Rough figures, taken from calculations and perturbed at random

Q: What does approximate HSE06 give for Mg replacing B next to Mg replacing B in c-BN?
A: The (1−/2−) CTL above the VBM is 2.22 eV.

Q: What does approximate HSE06 give for Ti replacing Al next to Ca replacing Al in sapphire (Al2O3)?
A: The (0/1−) CTL above the VBM is 4.8 eV.

Task: estimate the approximate HSE06 result for Mg on In's site next to N on O's site in bixbyite In2O3 (Ia-3) (remark: the host may rearrange around Mg_In–N_O(+4)).
Answer: (4+/2+) CTL above the VBM 1.18 eV

Q: What does approximate HSE06 give for the Zn–vacancy pair in c-Si?
A: The Eb for EF at the VBM (isolated defects minus complex) is 2.23 eV.

Q: What does approximate HSE06 give for Y replacing Hf next to C replacing O in monoclinic HfO2 (P2_1/c)?
A: The Eb for C(O)^3+ + Y(Hf)^1- ⇌ (C(O)–Y(Hf))^2+ (isolated defects minus complex) is 0.66 eV.

Q: What does approximate HSE06 give for an O vacancy next to C replacing O in m-ZrO2?
A: The Eb for C(O)^2- + V(O)^1+ ⇌ (C(O)–V(O))^1- (isolated defects minus complex) is 1.1 eV.

Q: What does approximate HSE06 give for an In vacancy next to Si replacing In in zinc-blende InP (remark: Si_In–v_In(+1) can rearrange into a lower defect; the host may rearrange around Si_In–v_In(+1); Si_In–v_In can rearrange into a lower defect; v_In(0) can rearrange into a lower defect; the host may rearrange around v_In(0); v_In can rearrange into a lower defect)?
A: The Eb for Si(In)^1+ + V(In)^0 ⇌ (Si(In)–V(In))^1+ (isolated defects minus complex) is 0.14 eV.

Task: estimate the approximate HSE06 result for C replacing O next to Al replacing Hf in ordered Hf0.5Zr0.5O2 (Pc) (alloy with ordered site occupancy) (remark: the host may rearrange around C_O(+4)).
Answer: Eb for Al(Hf)^1- + C(O)^4+ ⇌ (Al(Hf)–C(O))^3+ (isolated defects minus complex) 2.75 eV

Task: estimate the approximate HSE06 result for F on O's site next to In on Zn's site in wurtzite ZnO (P63mc).
Answer: Eb for F(O)^1+ + In(Zn)^1+ ⇌ (F(O)–In(Zn))^2+ (isolated defects minus complex) -0.57 eV

Task: estimate the approximate HSE06 result for N replacing O next to Hf replacing Ga in beta-Ga2O3 (C2/m).
Answer: (3+/2+) CTL below the CBM 3.17 eV

Q: What does approximate HSE06 give for Sc replacing Si next to S replacing C in 4H-SiC?
A: The Eb for EF at the CBM (isolated defects minus complex) is 0.23 eV.

Q: What does approximate HSE06 give for Si replacing Al next to Ga replacing Al in wurtzite AlN (P6_3mc)?
A: The Eb for Ga(Al)^0 + Si(Al)^1- ⇌ (Ga(Al)–Si(Al))^1- (isolated defects minus complex) is 0.27 eV.

Q: What does approximate HSE06 give for Hf on In's site next to W on In's site in InGaZnO4 (P2/m) (an ordered alloy)?
A: The Eb for EF at the CBM (isolated defects minus complex) is -0.25 eV.

Q: What does approximate HSE06 give for N replacing O next to N replacing O in low quartz (SiO2) (remark: the host may rearrange around N_O–N_O(0); N_O–N_O(0) may not be converged)?
A: The (1+/0) CTL above the VBM is 2.37 eV.

Task: estimate the approximate HSE06 result for the O self-interstitial next to Al replacing La in hexagonal La2O3.
Answer: (1+/0) CTL above the VBM 0.85 eV

Task: estimate the approximate HSE06 result for F replacing N next to Ca replacing Ga in wurtzite GaN.
Answer: Eb for EF at midgap (isolated defects minus complex) 2.04 eV